Rough figures, taken from calculations and perturbed at random

ZrHfO4 in Pc, F_O–Sc_Hf pair, long-range-ordered alloy
functional: approximate HSE06
binding energy (neutral defects, isolated defects minus complex): 5.18 eV

4H-SiC, As_Si–C_i pair
functional: approximate HSE06
binding energy ((As_Si-C_i)⁺² from As_Si⁺¹ + C_i⁺¹, isolated defects minus complex): -0.85 eV

m-HfO2, Al_Hf–Si_Hf pair
functional: approximate HSE06
binding energy ((Al_Hf-Si_Hf)⁰ from Al_Hf⁰ + Si_Hf⁰, isolated defects minus complex): 0.83 eV

α-Al2O3 in R-3c, Si_Al–V_Al pair
functional: approximate HSE06
remark: Si_Al–v_Al can rearrange into a lower defect; v_Al can rearrange into a lower defect
binding energy (neutral defects, isolated defects minus complex): 7.12 eV

Si-I, Zn_Si–Na_i pair
functional: approximate HSE06
binding energy (EF at midgap, isolated defects minus complex): 1.03 eV

β-Si3N4, B_Si–O_N pair
functional: approximate HSE06
remark: the host may rearrange around O_N(-1)
binding energy ((B_Si-O_N)⁻² from B_Si⁻¹ + O_N⁻¹, isolated defects minus complex): 0.18 eV

beta-Ga2O3 in C2/m, Fe on Ga's site next to N on O's site
functional: approximate HSE06
binding energy (neutral defects, isolated defects minus complex): 0.43 eV

alpha-quartz SiO2, F_i–F_i pair
functional: approximate HSE06
remark: the host may rearrange around F_i–F_i(0); F_i can rearrange into a lower defect
binding energy (neutral defects, isolated defects minus complex): 2 eV

rutile GeO2 in P42/mnm, As on Ge's site next to a vacancy of Ge
functional: approximate HSE06
remark: As_Ge–v_Ge(+1) can rearrange into a lower defect; the host may rearrange around As_Ge–v_Ge(+1); As_Ge–v_Ge can rearrange into a lower defect; v_Ge(0) can rearrange into a lower defect; the host may rearrange around v_Ge(0); v_Ge can rearrange into a lower defect
binding energy (EF at the VBM, isolated defects minus complex): 0.26 eV

wurtzite AlN in P6_3mc, Be_Al–H_i pair
functional: approximate HSE06
binding energy ((Be_Al-H_i)⁻² from Be_Al⁻¹ + H_i⁻¹, isolated defects minus complex): -0.38 eV

zincblende GaAs, C_As–Te_As pair
functional: approximate HSE06
binding energy (neutral defects, isolated defects minus complex): 1.42 eV

cubic Y2O3, F_O–O_i pair
functional: approximate HSE06
remark: the host may rearrange around F_O–O_i(+2)
binding energy (Fermi level at the host's own trapped hole's level, isolated defects minus complex): -0.65 eV

monoclinic ZrO2 in P2_1/c, Mg_Zr–Sc_Zr pair
functional: approximate HSE06
binding energy (EF at midgap, isolated defects minus complex): -0.57 eV

zincite (ZnO), Ag_Zn–V_Zn pair
functional: approximate HSE06
binding energy ((Ag_Zn-V_Zn)⁰ from Ag_Zn⁰ + V_Zn⁰, isolated defects minus complex): 0.49 eV

cubic BAs, Si_As–Si_As pair
functional: approximate HSE06
binding energy ((Si_As-Si_As)⁻² from Si_As⁻¹ + Si_As⁻¹, isolated defects minus complex): -0.91 eV

wurtzite GaN in P63mc, Sn on Ga's site next to interstitial N
functional: approximate HSE06
binding energy ((Sn_Ga-N_i)⁺¹ from Sn_Ga⁺¹ + N_i⁰, isolated defects minus complex): -0.07 eV

bixbyite In2O3, C_O–Mg_In pair
functional: approximate HSE06
remark: C_O–Mg_In(+3) has rearranged away from the named sites
binding energy (neutral defects, isolated defects minus complex): 2.81 eV

periclase (MgO), Li_Mg–N_O pair
functional: approximate HSE06
binding energy ((Li_Mg-N_O)⁻¹ from Li_Mg⁻¹ + N_O⁰, isolated defects minus complex): 0.33 eV

zincblende GaP, Cd_Ga–Mg_Ga pair
functional: approximate HSE06
binding energy (neutral defects, isolated defects minus complex): 0.52 eV

cubic Sc2O3, F_O–Zr_Sc pair
functional: approximate HSE06
binding energy (Fermi level at the host's own trapped hole's level, isolated defects minus complex): -0.52 eV

hexagonal BN, B_N–H_i pair
functional: approximate HSE06
binding energy (neutral defects, isolated defects minus complex): 3.37 eV

ZnGaInO4 in P2/m, N_O–V_In pair, long-range-ordered alloy
functional: approximate HSE06
remark: the host may rearrange around v_In(0)
binding energy ((N_O-V_In)⁺¹ from N_O⁺¹ + V_In⁰, isolated defects minus complex): 4.78 eV

alpha-Ge, Sb_Ge–V_Ge pair
functional: approximate HSE06
binding energy (neutral defects, isolated defects minus complex): 1.46 eV

tungstenite (WS2) in P6_3/mmc, Mo_W–V_S pair
functional: approximate HSE06
binding energy (EF at the CBM, isolated defects minus complex): 0.05 eV